Predictions of a model fitted to DFT:

Calculations on the barium calcium sulfide Ba₃CaS₄ in P4/mmm with ML-r2SCAN+rVV10 shifted to the HSE06 gap yield a predicted onset above band gap of 0.19 eV. With ML-r2SCAN meta-GGA, we obtain for intermetallic Zr₅Ag₆ in Immm an interband ε2 (0.5 eV) of 81. Calculations on NaRbGeO₃ in Pna2₁ with ML-r2SCAN meta-GGA yield a size of hydrostatic d of 5.6 pC/N. With ML-r2SCAN meta-GGA, we obtain for the (112) surface of HfSiO4 in I41/a a filled surface states above valence top of 0.8 eV. Calculations on intermetallic Pd₃ZrRh₄ in R3̄m with ML-r2SCAN meta-GGA yield an absorption of a small sphere in water (400 to 700 nm) of 12 μm²/μm³. With ML-r2SCAN meta-GGA, we obtain for Ni₃P₃H₂Pd₃ in P6̄2m a mean sound speed of 2.6 km/s. Calculations on the yttrium manganese oxide Y₂Mn₂O₅ in Cmcm with ML-r2SCAN+U yield an elastic constant (C12) of 102 GPa. Calculations on the lithium aluminum phosphide LiAl₂P₉ in Cmcm with ML-r2SCAN meta-GGA yield a hydrostatic bulk modulus of 52 GPa. Calculations on the SrMg(100)/tantalum nitride (112̄0) [P6̄2m] interface with ML-r2SCAN+rVV10 yield a shortest distance across of 2.0 Å. With ML-r2SCAN meta-GGA, we obtain for YFeIr2 in Cmcm a rms Fermi velocity of 3.3 ×10⁵ m/s. With ML-r2SCAN+rVV10, we obtain for the sodium rubidium gadolinium bromide Na₂RbGdBr₆ in R3̄ a magnetisation of 0.24 T. With ML-r2SCAN meta-GGA, we obtain for the palladium platinum telluride Pd₂PtTe₄ in C2/m a cohesive energy with spin-orbit coupling of 3.4 eV/atom. Calculations on the dysprosium platinum arsenide DyPt₄As₃ in P4/mmm with ML-r2SCAN meta-GGA yield a least unscreened plasma energy over polarisations of 3.7 eV. Calculations on AgTi₃O₁₉P₅ in C2/m with ML-r2SCAN+SOC yield a r2SCAN gap with the coupling of 2.1 eV. Calculations on the scandium rhodium germanide Sc₄Rh₂Ge in R3̄m with ML-r2SCAN meta-GGA yield a daylight through a 10 nm film of 31 %. Calculations on intermetallic ErPdHg in P6̄2m with ML-r2SCAN meta-GGA yield an interband ε2 (5 eV) of 6.3.